Estimates from a network trained on simulations for known or invented materials.

Q: What does ML-r²SCAN+rVV10 give for monolayer MoSSe (Se side down) on Td-MoTe2?
A: The Wad (unrelaxed) is 0.3 J m-2.

Q: What does ML-r²SCAN and r²SCAN+rVV10 give for RbSSe2SrY (space group Cmcm)?
A: The high-frequency dielectric constant ε∞ is 4.8.